Predictions of a model fitted to DFT for known or invented materials:

| formula | symmetry | case | method | remark | result |
|---|---|---|---|---|---|
| V | Fm-3m | dilute Mn solute | ML-r²SCAN | - | E_sol relative to the pure solute element -0.33 eV |
| Ga₀.₁₂₅Al₀.₈₇₅As/Si₀.₀₉₃₇₅Ge₀.₇₈₁₂₅Sn₀.₁₂₅ heterostructure (substrate: Ge(110)) | - | - | ML-HSE06 with spin–orbit coupling | this method failed a lab check | conduction band lineup (Si₀.₀₉₃₇₅Ge₀.₇₈₁₂₅Sn₀.₁₂₅ measured from Al₀.₈₇₅Ga₀.₁₂₅As) -0.21 eV |
| GeCu2S2 | P-3m1 | interstitial H | ML-r²SCAN with HSE06 band edges | further charges may be stable | transition level ε(+1/0) measured from the VBM 0.55 eV |
| amorphous Si88Bi7W5 oxide | - | - | ML-r²SCAN with HSE06's shift | a learned potential made the glass; this method failed a lab check | estimated E_Tauc 5.26 eV |
| orthorhombic Cs₈As₈PdPt₇ | Pmn2₁ | - | ML-r²SCAN | - | formation energy from the elements -0.64 eV atom⁻¹ |
| tetragonal K₃Ra₂NpSe₆ | I-42m | - | ML-r²SCAN+rVV10 | - | electron effective mass 5.3 mₑ |
| monoclinic BaPbS₂ | C2/c | - | ML-r²SCAN | - | electronic dielectric permittivity εel (r2SCAN meta-GGA) 6.43 |
| glassy SiAlOxNy (Si:Al = 55:45, O:N = 50:50) | - | - | ML-r²SCAN+rVV10 | a learned potential made the glass | volumetric mass density 2.95 g/cm^3 |
| Zr4SBi2N | P-3m1 | - | ML-r²SCAN | - | plasma frequency 3.87 eV |
| orthorhombic ordered K₁.₅Na₀.₅BSiO₄ | Pca2₁ | temperature: 300 | ML-r²SCAN+rVV10 | - | Tr(κL)/3 of the isotopically pure material at 300 K (BTE, r2SCAN functional) 1.16 W m⁻¹ K⁻¹ |
| cattierite (CoS₂) | - | (100) slab | ML-r²SCAN | - | CO adsorption energy (r2SCAN) -0.94 eV |
| I4/mmm Rb2HgO2(001) on P-4m2 InGaAs2(100) [zincblende (110)] | - | - | ML-r²SCAN+rVV10 | this method failed a lab check | work of separation (WoS) 0.20 J/m^2 |
| LaSc5Ru4 | P4/mmm | - | ML-r²SCAN | - | plasma frequency 4.58 eV |
| hexagonal InSi₁₄Bi (30-32) surface | P-62m | - | ML-r²SCAN | - | surface energy γ 1.00 J/m^2 |
| I impurity in Ag at T = 700 K | - | - | ML-r²SCAN | - | grain boundary segregation free energy -0.61 eV |
| 1L WSSe (Se side down) contacted by zinc(10-10) | - | - | ML-r²SCAN+rVV10 with HSE06 band edges | this method failed a lab check | n-type barrier height 1.03 eV |
| rhodium silicide (110) with a titanium aluminide (101) overlayer | - | - | ML-r²SCAN+rVV10 | this method failed a lab check | interfacial cleavage energy 3.33 J/m^2 |
| a-HfO₂ with an AlHf overlayer | - | - | ML-r²SCAN | a learned potential made the glass; this method failed a lab check | WF_eff 3.56 eV |
| Ta(110) on V2C(110) (ζ-Fe2N structure) | - | - | ML-r²SCAN+rVV10 | this method failed a lab check | interfacial cleavage energy 4.74 J/m^2 |
| amorphous Cu94P6 oxynitride with 80% N | - | - | ML-r²SCAN+rVV10 | a learned potential made the glass | volumetric mass density 5.36 g/cm^3 |
| W | Pm-3n | dilute Ir solute | ML-r²SCAN | - | E_sol relative to the pure solute element -0.27 eV |
| amorphous Ge77In9Sn7Ga7 oxide | - | - | ML-r²SCAN+rVV10 | a learned potential made the glass | E 56 GPa |
| ordered CeOBr0.5Cl0.5 | P4mm | paired Ce-on-Cl and Cl-on-Ce antisites, charge: 0 | ML-r²SCAN | - | formation energy of a pair of neighbouring anti-site defects 5.85 eV |
| aluminum nitride (000-1)/zirconium trialuminide interface | - | - | ML-r²SCAN with HSE06 band edges | this method failed a lab check | n-type barrier height 2.03 eV |